Estimated by a model fitted to DFT

compound & theory & remark & result \\
\hline
I41/a HfGeO4(112) on R-3m RbSmO2(0001) & estimated r2SCAN+rVV10 & - & work of separation per unit area 0.69 J m-2 \\
P63/mmc Be(10-11) on P21212 Pd7Se4(110) & estimated r2SCAN+rVV10 & - & work of separation per unit area 3.01 J m-2 \\
CrB$_4$(001) on Mo$_5$Si$_3$(101) & estimated r2SCAN+rVV10 & - & work of separation per unit area 4.53 J m-2 \\
NdCd(111) on MnIr(112) & estimated r2SCAN+rVV10 & - & work of separation per unit area 3.28 J m-2 \\
ZnTe(110) on tetragonal HfO$_2$(100) & estimated r2SCAN+rVV10 & - & work of separation per unit area 0.63 J m-2 \\
Cr(110) on SrVO3(110) (cubic perovskite structure) & estimated r2SCAN+rVV10 & this method has passed no lab check, and failed one on pairs that react & interface separation energy 2.36 J m-2 \\
RuO$_2$(100) on Nb$_5$B$_6$(010) & estimated r2SCAN+rVV10 & - & work of separation per unit area 4.99 J m-2 \\
Pm-3m LuMg(110) on Pna21 ZnGeN2(100) & estimated r2SCAN+rVV10 & this method failed a lab check: work of separation & work of separation per unit area 3.25 J m-2 \\
Ti$_2$AlN(0001) on WSi$_2$(110) & estimated r2SCAN+rVV10 & - & work of separation per unit area 5.23 J m-2 \\
α-W(110) on Na(111) & estimated r2SCAN+rVV10 & - & work of separation per unit area 1.42 J m-2 \\
BaZnF$_4$(010) on Mg$_2$GeO$_4$(110) & estimated r2SCAN+rVV10 & - & work of separation per unit area 1.07 J m-2 \\
AgMg(110) on OsB2(110) (ruthenium diboride structure) & estimated r2SCAN+rVV10 & this method has passed no lab check, and failed one on pairs that react & interface separation energy 2.72 J m-2 \\
Fe$_3$Al$_2$Si$_4$(021) on Cu$_2$SiSe$_3$(010) & estimated r2SCAN+rVV10 & this method failed a lab check: work of separation & work of separation per unit area 1.55 J m-2 \\
Pm-3m TiRu(111) on Pnma K2SO4(100) & estimated r2SCAN+rVV10 & this method failed a lab check: work of separation & work of separation per unit area 0.89 J m-2 \\
Cu(001) bonded to O-ended delafossite-type PtCoO$_2$(01$\bar{1}$1) & estimated r2SCAN+rVV10 & this method has passed no lab check, and failed one on pairs that react & interface separation energy 2.25 J m-2 \\
HfRu(111) on YbIn(111) & estimated r2SCAN+rVV10 & - & work of separation per unit area 3.44 J m-2 \\
Dy(0001) on LaSb(100) & estimated r2SCAN+rVV10 & - & work of separation per unit area 1.61 J m-2 \\
Ag(110) on Ag$_3$PS$_4$(010) & estimated r2SCAN+rVV10 & this method failed a lab check: work of separation & work of separation per unit area 1.02 J m-2 \\
TaMoN(001) on PtGe$_2$(110) & estimated r2SCAN+rVV10 & - & work of separation per unit area 1.38 J m-2 \\
In(101) bonded to BaO-ended cubic perovskite-type BaTiO$_3$(001) & estimated r2SCAN+rVV10 & this method failed a lab check: a work of adhesion's change between two substrates & interface separation energy 0.49 J m-2 \\
W$_2$C(111) on Ta$_4$N$_5$(001) & estimated r2SCAN+rVV10 & - & work of separation per unit area 3.92 J m-2 \\
HfTe$_5$(010) on Ti$_2$AlN(0001) & estimated r2SCAN+rVV10 & - & work of separation per unit area 2.2 J m-2 \\
Sm(0001) on B$_{13}$C$_2$(0001) & estimated r2SCAN+rVV10 & - & work of separation per unit area 3.72 J m-2 \\
IrO$_2$(101) on K$_2$HgO$_2$(110) & estimated r2SCAN+rVV10 & this method failed a lab check: work of separation & work of separation per unit area 1.39 J m-2 \\
Ni$_3$P(110) on Cs$_2$S$_3$(110) & estimated r2SCAN+rVV10 & this method failed a lab check: work of separation & work of separation per unit area 0.65 J m-2 \\
Ag(111) on YB2(10−11) (aluminium diboride structure) & estimated r2SCAN+rVV10 & this method has passed no lab check, and failed one on pairs that react & interface separation energy 2 J m-2 \\
NbRh$_3$(100) on hexagonal BN(0001) & estimated r2SCAN+rVV10 & this method failed a lab check: work of separation & work of separation per unit area 0.84 J m-2 \\
WC(10$\bar{1}$0) on CaCl$_2$(110) & estimated r2SCAN+rVV10 & this method failed a lab check: work of separation & work of separation per unit area 0.28 J m-2 \\
CuZn(110) bonded to B-ended aluminium diboride-type TaB$_2$(0001) & estimated r2SCAN+rVV10 & this method has passed no lab check, and failed one on pairs that react & interface separation energy 2.56 J m-2 \\
Os(10$\bar{1}$0) on CdSiAs$_2$(110) & estimated r2SCAN+rVV10 & this method failed a lab check: work of separation & work of separation per unit area 2.93 J m-2 \\
Al(100) on Mo$_3$Ge(110) & estimated r2SCAN+rVV10 & - & work of separation per unit area 4.58 J m-2 \\
Cmcm BaPd(010) on I41/amd LuPO4(110) & estimated r2SCAN+rVV10 & this method failed a lab check: work of separation & work of separation per unit area 0.65 J m-2 \\